Pm-3m HoMg(100) on Pa-3 FeS2(100); ML-r2SCAN+rVV10 with HSE06 band edges (remark: this method failed a lab check; 4f levels left out); Schottky barrier height for electrons: 0.46 eV
Bi₁₂GeO₂₀ (110) contacted by NbIr (101); ML-r2SCAN+rVV10 with HSE06 band edges (remark: this method failed a lab check); Schottky barrier height for electrons: 1.13 eV
cubic C (100) contacted by SrGa₄ (112); ML-r2SCAN+rVV10 with HSE06 band edges (remark: this method failed a lab check); Schottky barrier height for electrons: 4.43 eV
GaP (110) contacted by Bi (011̄2); ML-r2SCAN+rVV10 with HSE06 band edges (remark: this method failed a lab check); Schottky barrier height for electrons: 1.36 eV
Ca₃SnO (110) contacted by Lu (0001); ML-r2SCAN+rVV10 with HSE06 band edges (remark: this method failed a lab check); Schottky barrier height for electrons: 0.50 eV
RuAs₂ (101) contacted by Nb₃B₂ (100); ML-r2SCAN+rVV10 with HSE06 band edges (remark: this method failed a lab check); Schottky barrier height for electrons: 0.44 eV
GeS (100) contacted by MnPt (101); ML-r2SCAN+rVV10 with HSE06 band edges (remark: this method failed a lab check); Schottky barrier height for electrons: 0.73 eV
Fm-3m NiSi2(110) on Ia-3d Y3Al5O12(110); ML-r2SCAN+rVV10 with HSE06 band edges (remark: this method failed a lab check); Schottky barrier height for electrons: 2.22 eV
LaOS (111) contacted by Nb₅N₆ (101̄0); ML-r2SCAN+rVV10 with HSE06 band edges (remark: this method failed a lab check); Schottky barrier height for electrons: 1.18 eV
YCuO₂ (112̄2) contacted by NdTe (100), coincidence cell 3; ML-r2SCAN+rVV10 with HSE06 band edges (remark: this method failed a lab check; 4f levels left out); Schottky barrier height for electrons: 1.10 eV
KLaO₂ (101̄4) contacted by PdCoO₂ (011̄5); ML-r2SCAN+rVV10 with HSE06 band edges (remark: this method failed a lab check); Schottky barrier height for electrons: 2.69 eV
Na₂O (110) contacted by HfH₂ (101); ML-r2SCAN+rVV10 with HSE06 band edges (remark: this method failed a lab check); Schottky barrier height for electrons: 0.05 eV
LaNbO₄ (010) contacted by HfRu (111), coincidence cell 2; ML-r2SCAN+rVV10 with HSE06 band edges (remark: this method failed a lab check); Schottky barrier height for electrons: 0.68 eV
Ga₂AsP (100) [zincblende (110)] contacted by NdZn (100); ML-r2SCAN+rVV10 with HSE06 band edges (remark: this method failed a lab check; 4f levels left out); Schottky barrier height for electrons: 0.97 eV
MgSiN₂ (010) contacted by IrO₂ (110); ML-r2SCAN+rVV10 with HSE06 band edges (remark: this method failed a lab check); Schottky barrier height for electrons: 3.86 eV
Cu₂SnS₃ (010) contacted by Ag (110); ML-r2SCAN+rVV10 with HSE06 band edges (remark: this method failed a lab check); Schottky barrier height for electrons: 0.04 eV
GeO₂ (110) (I4̄2d) contacted by Co₂MnSi (111); ML-r2SCAN+rVV10 with HSE06 band edges (remark: this method failed a lab check); Schottky barrier height for electrons: 1.38 eV
Cu₂CdSiTe₄ (001) contacted by Zr₅Al₃C (101̄0); ML-r2SCAN+rVV10 with HSE06 band edges (remark: this method failed a lab check); Schottky barrier height for electrons: 0.65 eV
P63/mmc Re(10-10) on Pa-3 MgSe2(110); ML-r2SCAN+rVV10 with HSE06 band edges (remark: this method failed a lab check); Schottky barrier height for electrons: 1.30 eV
CaO (100) contacted by AuSn₄ (010); ML-r2SCAN+rVV10 with HSE06 band edges (remark: this method failed a lab check); Schottky barrier height for electrons: 2.54 eV
Fm-3m Cu(111) on Cmc21 Rb2Se3(110); ML-r2SCAN+rVV10 with HSE06 band edges (remark: this method failed a lab check); Schottky barrier height for electrons: 0.64 eV
R-3m PdCoO2(0001) on R-3m B6P(10-11); ML-r2SCAN+rVV10 with HSE06 band edges (remark: this method failed a lab check); Schottky barrier height for electrons: 1.72 eV
TiO₂ (101) (I4₁/amd) contacted by LaSe (100); ML-r2SCAN+rVV10 with HSE06 band edges (remark: this method failed a lab check); Schottky barrier height for electrons: 0.11 eV
Li₃Sb (111) contacted by hexagonal Co (101̄1); ML-r2SCAN+rVV10 with HSE06 band edges (remark: this method failed a lab check); Schottky barrier height for electrons: 0.41 eV
ZnAl₂O₄ (110) contacted by HfTe₃ (101̄), coincidence cell 4; ML-r2SCAN+rVV10 with HSE06 band edges (remark: this method failed a lab check); Schottky barrier height for electrons: 2.16 eV
Ag₃PS₄ (110) contacted by Cu₃Ge (100); ML-r2SCAN+rVV10 with HSE06 band edges (remark: this method failed a lab check); Schottky barrier height for electrons: 1.19 eV
InP (100) contacted by Cu (111); ML-r2SCAN+rVV10 with HSE06 band edges (remark: this method failed a lab check); Schottky barrier height for electrons: 0.58 eV
AlInN₂ (100) [wurtzite (11-20)] contacted by Ta₂Se (001); ML-r2SCAN+rVV10 with HSE06 band edges (remark: this method failed a lab check); Schottky barrier height for electrons: 0.94 eV
Fm-3m GdSb(100) on P3121 AlAsO4(0001); ML-r2SCAN+rVV10 with HSE06 band edges (remark: this method failed a lab check; 4f levels left out); Schottky barrier height for electrons: 0.96 eV
BaTe (100) contacted by Nd (0001); ML-r2SCAN+rVV10 with HSE06 band edges (remark: this method failed a lab check; 4f levels left out); Schottky barrier height for electrons: 0.07 eV
MgH₂ (100) contacted by Co₂FeAl (100); ML-r2SCAN+rVV10 with HSE06 band edges (remark: this method failed a lab check); Schottky barrier height for electrons: 1.64 eV
LuNbO₄ (110) contacted by Ag (111); ML-r2SCAN+rVV10 with HSE06 band edges (remark: this method failed a lab check); Schottky barrier height for electrons: 2.18 eV